Estimated by a model fitted to DFT

compound  space group  system  method  remark  result
α-quartz SiO2  -  Te on O moving with a neighbouring V_O with charge 0  ML-r2SCAN  -  migration energy 4.96 eV
zinc-blende InP  -  first-neighbour pair formed by the Ta-on-In substitution and Ag substituting for In  estimated HSE06  -  charge-neutral pair binding energy 2.57 eV
4H-SiC  P63mc  Cl_C-Cl_C complex  surrogate HSE06  shallow levels aren't counted  ε(+4/+3) − E_V 1.36 eV
rutile GeO2  P42/mnm  one N atom in place of a host O atom and a single Mn atom replacing Ge on neighbouring sites  ML-predicted HSE06  shallow levels aren't counted  transition level above valence band (0/-1) 2.49 eV
β-Ga2O3  C2/m  first-neighbour pair formed by a single Sc atom replacing Ga and the V_Ga defect  ML-estimated HSE06  shallow levels aren't counted  transition level above valence band (+1/0) 1.2 eV
tetragonal SrTiO3  I4/mcm  one Ca atom in place of a host Ti atom with the N_i defect as its nearest neighbour  ML-HSE06  -  binding energy (positive if they attract) (Ca_Ti(-2) + N_i(-1) → Ca_Ti–N_i(-3)) 0.12 eV
silicon  -  Zn_Si substitutional defect immediately neighbouring Al substituting for Si  ML-HSE06  shallow levels aren't counted  0/-1 level relative to the VBM 0.28 eV
2H-WS2  P63/mmc  F_S substitutional defect and the Sn_W substitutional defect on neighbouring sites  surrogate HSE06  -  fixed-charge binding energy for F_S(+1) + Sn_W(-1) → F_S–Sn_W(0) 1.3 eV
diamond (C)  -  complex of Cl replacing a C atom and Zn substituting for C  surrogate HSE06  -  pair binding energy for a Fermi level at mid-gap 5.18 eV
MgO (magnesium oxide)  -  complex formed by Al substituting for Mg and interstitial vanadium  surrogate DFT-HSE06  shallow levels aren't counted  (0/-) thermodynamic transition level above the valence band edge 6.51 eV
monoclinic HfO2  -  substitutional N on the O sublattice paired with an extra, interstitial Fe atom  ML-estimated HSE06  shallow levels aren't counted  thermodynamic charge transition level (+5/+3) from the valence band 0.76 eV
2H-MoS2  P63/mmc  first-neighbour pair formed by Ti on the Mo sublattice and Sc substituting for Mo  ML-estimated HSE06  -  binding energy (positive if they attract) (Sc_Mo(-1) + Ti_Mo(0) → Sc_Mo–Ti_Mo(-1)) 0.22 eV